Estimated by a model fitted to DFT

Task: estimate the surrogate r2SCAN+rVV10 result for TaN(10-11) (P-6m2) on top of CaZrO$_{3}$(100) (remark: this method failed a lab check: work of separation).
Answer: work of separation 2.68 J/m²

Q: What does surrogate r2SCAN+rVV10 give for Cu(111) on top of YSi(010)?
A: The work of separation is 2.41 J/m².

Q: What does surrogate r2SCAN+rVV10 give for LiGa(111) on top of YSb(100)?
A: The work of separation is 0.71 J/m².

Task: estimate the surrogate r2SCAN+rVV10 result for YH$_{2}$(110) on top of YF$_{3}$(010) (remark: this method failed a lab check: work of separation).
Answer: work of separation 0.97 J/m²

Q: What does surrogate r2SCAN+rVV10 give for Ti$_{6}$Ge$_{5}$(110) on top of Hf$_{3}$Si$_{2}$(100)?
A: The work of separation is 3.17 J/m².

Task: estimate the surrogate r2SCAN+rVV10 result for Cmcm ZrSi(010) on R3m MoS2(0001) (remark: this method failed a lab check: work of separation).
Answer: work of separation 0.41 J/m²

Q: What does surrogate r2SCAN+rVV10 give for Ccce AuSn4(001) on P42/mnm MgH2(110) (remark: this method failed a lab check: work of separation)?
A: The work of separation is 0.49 J/m².

Q: What does surrogate r2SCAN+rVV10 give for an Au(001)/rhombohedral MoB2-structured MoB$_{2}$(01−12) stack (remark: this method has passed no lab check, and failed one on pairs that react)?
A: The work of separation is 2.95 J/m².

Q: What does surrogate r2SCAN+rVV10 give for YPt$_{3}$(100) on top of BP(100) (remark: this method failed a lab check: work of separation)?
A: The work of separation is 4.24 J/m².

Task: estimate the surrogate r2SCAN+rVV10 result for P42/mnm MgH2(100) on Fddd RuGa2(111).
Answer: work of separation 1.23 J/m²

Q: What does surrogate r2SCAN+rVV10 give for As(0001) on top of BAs(110) (remark: this method failed a lab check: work of separation)?
A: The work of separation is 0.4 J/m².

Task: estimate the surrogate r2SCAN+rVV10 result for RuB$_{2}$(110) on top of SiS$_{2}$(010) (remark: this method failed a lab check: work of separation).
Answer: work of separation 0.61 J/m²

Q: What does surrogate r2SCAN+rVV10 give for MoSi$_{2}$(101) on top of TmIn$_{3}$(111)?
A: The work of separation is 2.22 J/m².

Task: estimate the surrogate r2SCAN+rVV10 result for K(100) on top of ScB$_{2}$(0001).
Answer: work of separation 1.72 J/m²

Task: estimate the surrogate r2SCAN+rVV10 result for YZn(100) on top of CsCl(100) (remark: this method failed a lab check: work of separation).
Answer: work of separation 0.71 J/m²

Task: estimate the surrogate r2SCAN+rVV10 result for a Hf(0001)/orthorhombic perovskite-structured SrHfO$_{3}$(001) stack (remark: this method failed a lab check: a work of adhesion's change between two substrates).
Answer: work of separation 2.18 J/m²

Task: estimate the surrogate r2SCAN+rVV10 result for TbMg(110) on top of NdCd(100).
Answer: work of separation 1.84 J/m²

Task: estimate the surrogate r2SCAN+rVV10 result for P21/m Bi2In4S9(100) on C2/m In2Si2O7(110).
Answer: work of separation 0.48 J/m²

Task: estimate the surrogate r2SCAN+rVV10 result for HfTe$_{2}$(0001) on top of MnAl(001).
Answer: work of separation 1.17 J/m²

Q: What does surrogate r2SCAN+rVV10 give for Fm-3m Pd(100) on Fm-3m Ar(100) (remark: this method failed a lab check: work of separation)?
A: The work of separation is 0.2 J/m².

Task: estimate the surrogate r2SCAN+rVV10 result for Ru(0001) on top of BaO(100) (remark: this method failed a lab check: work of separation).
Answer: work of separation 0.88 J/m²

Task: estimate the surrogate r2SCAN+rVV10 result for I4/mmm WSi2(001) on Cmcm YSi(111).
Answer: work of separation 2.43 J/m²

Task: estimate the surrogate r2SCAN+rVV10 result for Fm-3m Pd(100) on Pm-3m YAg(111).
Answer: work of separation 3.88 J/m²

Q: What does surrogate r2SCAN+rVV10 give for PrHg(110) on top of SrPd$_{5}$(0001)?
A: The work of separation is 3.48 J/m².